Values estimated by a neural network for real and hypothetical materials (not first-principles results):

We ran ML-r2SCAN+rVV10 with HSE06 band edges on Ir(001) on Ti-ended CaTiO3(010) (orthorhombic perovskite structure) and found that its electron barrier is 0.92 eV.

We ran ML-RPBE on Ho2TeS2 (013) in Immm, orthorhombic and found that its adsorption energy of S by RPBE is 0.02 eV.

When melt-quenched amorphous Ge20Se10S70 (at.%) is calculated with ML-HSE (remark: a learned potential made the glass), the predicted gap without tail states is 3.04 eV.

When a Nb (110) (Im-3m)/BaNiO3 (10-10) (P63/mmc) Schottky contact is calculated with ML-r2SCAN+rVV10 with HSE06 band edges (remark: this method failed a lab check), the electron barrier is 0.56 eV.

We ran ML-r²SCAN on Y2Ho5Mn intermetallic in I4/mcm, tetragonal (remark: 4f levels left out) and found that its predicted band gap is 0.00 eV.

We ran ML-HSE on a Fe atom occupying an Al lattice site (Fe_Al) in Al17O21N3 in P1, triclinic (remark: further charges may be stable) and found that its transition level above valence band (0/-1) is 2.41 eV.

We ran ML-r²SCAN on Pt2V8O15 (platinum vanadium oxide) in C2/c, monoclinic and found that its shear modulus is 77 GPa.

We ran ML-r2SCAN+rVV10 on NaPbSbS3 in P21/c, monoclinic and found that its shear modulus is 17.5 GPa.